Within ML-r2SCAN+rVV10 with HSE06 band edges, the Cu(111)/SnS monolayer junction (remark: this method failed a lab check) is found to have an n-type barrier height of 0.90 eV.
Within ML-r2SCAN+rVV10 with HSE06 band edges, monolayer WSe2 on VTe2 (remark: this method failed a lab check) is found to have an n-type barrier height of 1.30 eV.
the VN(100)/Bi2Se3 monolayer junction was studied in ML-r2SCAN+rVV10 with HSE06 band edges (remark: this method failed a lab check), where its n-type barrier height equals -0.87 eV.
Within ML-r2SCAN+rVV10 with HSE06 band edges, the Zn(0001)/ZrS3 monolayer junction (remark: this method failed a lab check) is found to have an n-type barrier height of 0.09 eV.
the Td-WTe2/SnS monolayer junction was studied in ML-r2SCAN+rVV10 with HSE06 band edges (remark: this method failed a lab check), where its n-type barrier height equals 1.59 eV.
the TaN(100)/BiOBr monolayer junction was studied in ML-r2SCAN+rVV10 with HSE06 band edges (remark: this method failed a lab check), where its n-type barrier height equals -0.81 eV.
the ZrSiS/PdS2 monolayer junction was studied in ML-r2SCAN+rVV10 with HSE06 band edges (remark: this method failed a lab check), where its n-type barrier height equals 0.83 eV.
the Cu3Au(111)/InSe monolayer junction was studied in ML-r2SCAN+rVV10 with HSE06 band edges (remark: this method failed a lab check), where its n-type barrier height equals 0.28 eV.
Within ML-r2SCAN+rVV10 with HSE06 band edges, the Re(0001)/PtSe2 monolayer junction (remark: this method failed a lab check) is found to have an n-type barrier height of 1.05 eV.
Within ML-r2SCAN+rVV10 with HSE06 band edges, monolayer GaSe on PdTe2 (remark: this method failed a lab check) is found to have an n-type barrier height of 1.32 eV.
Within ML-r2SCAN+rVV10 with HSE06 band edges, monolayer MoSSe (S side down) on ZrC(100) (remark: this method failed a lab check) is found to have an n-type barrier height of 0.13 eV.
Within ML-r2SCAN+rVV10 with HSE06 band edges, the Re(0001)/ZrS2 monolayer junction (remark: this method failed a lab check) is found to have an n-type barrier height of 0.44 eV.